These notes report only estimates from a machine-learned model of what the named methods would give, not calculations or measurements. Some random noise has been added.

In the case of the Li-on-W substitution as a nearest neighbour of the C-on-S substitution in bulk 2H-WS2, the neutral-state binding energy from ML-predicted HSE06 is 1.07 eV.
The defect binding energy (pair and separate parts all uncharged, positive means bound) obtained with ML-predicted HSE06 for Sb occupying one O site next to Pd at an interstitial site in wurtzite ZnO is 2.2 eV.
Based on ML-predicted HSE06, the defect binding energy (pair and separate parts all uncharged, positive means bound) for the Ba_B substitutional defect paired with Li at an interstitial site at nearest-neighbour distance in zinc-blende BAs is estimated at about 1.93 eV.
The ML-predicted HSE06 data give the complex binding energy (sum of the two neutral formation energies minus that of the neutral pair) for Se at a site normally held by O and Bi at a site normally held by O on neighbouring sites in CeO2 (Fm-3m) as about 0.3 eV.
The binding energy (neutral pair relative to its separate neutral parts, positive if bound) that ML-predicted HSE06 assigns to bulk 2H-WS2 with an interstitial Ag atom sitting right next to the Ca_W substitutional defect is 1.3 eV.
Checked the ML-predicted HSE06 defect binding energy (pair and separate parts all uncharged, positive means bound) for the nearest-neighbour pair of a vacancy left by a missing Al atom and substitutional In on the Al site in zinc-blende AlAs and got 0.5 eV.
We report the ML-predicted HSE06 pair stabilization energy (energy saved by combining two neutral defects into a neutral complex) for an interstitial Na atom next to O on the Se sublattice in ZnSe as about 1.1 eV.
For the neutral-pair binding energy for the first-neighbour pair formed by Zn at a site normally held by In and Zn substituting for In in bixbyite In2O3, the ML-predicted HSE06 value is about 0.03 eV.
For a system consisting of the first-neighbour pair formed by a single Hf interstitial and C on the O sublattice in rutile SnO2, the ML-predicted HSE06 pairing energy (isolated neutral defects minus neutral pair, positive if bound) is 3.2 eV.
Result for Zr occupying one Hf site with the Si-on-Hf substitution as its nearest neighbour in polar orthorhombic HfO2, ML-predicted HSE06 level, binding energy (drop in energy from two distant neutral defects to one neutral pair): about 0.49 eV.
The ML-predicted HSE06 value of the neutral-state binding energy for InP with La substituting for In sitting right next to the Ta-on-In substitution is 0.6 eV.
The pairing energy (isolated neutral defects minus neutral pair, positive if bound) that ML-predicted HSE06 assigns to the 1NN complex of substitutional Au on the C site with the Ca-on-C substitution in diamond is 2.80 eV.
For the 1NN complex of Ca on the Zr sublattice with one Pt atom in an interstitial position in Hf0.5Zr0.5O2 in hafnia's polar orthorhombic form, with Hf and Zr in alternate (001) planes (remark: all defects neutral), ML-predicted HSE06 gives the defect-pair binding energy as about 5.9 eV.
System: the 1NN complex of the Ti_i defect with the Ni_i defect in zinc-blende BAs; functional: ML-predicted HSE06; pair dissociation energy (energy needed to split the neutral pair into isolated neutral defects): about 1.21 eV.
If you need the pair binding strength (energy by which the neutral pair lies below its separate neutral constituents) for B substituting for Si immediately neighbouring one Be atom in place of a host Zr atom in ZrSiO4, ML-predicted HSE06 gives about 0.5 eV.
ML-predicted HSE06 puts the defect-pair binding energy for the nearest-neighbour pair of a single Na interstitial and the Ba_Si substitutional defect in 4H-SiC (remark: all defects neutral) at 2.9 eV.
Property: neutral binding energy (referenced to the two isolated neutral defects, positive if pairing is favoured); system: a vacancy left by a missing B atom in the first coordination shell of a single Cu interstitial in BN (F-43m); ML-predicted HSE06 value: 11.52 eV.
